Crystal	Functional	ΔG$_{seg}$ at grain boundaries [eV]
boron in tungsten at 700 K	ML-r2SCAN meta-GGA	-3.41
indium in silver at 800 K	ML-r2SCAN meta-GGA	-0.11
rhodium in nickel at 650 K	ML-r2SCAN meta-GGA	-0.25
phosphorus in copper at 700 K	ML-r2SCAN meta-GGA	-0.85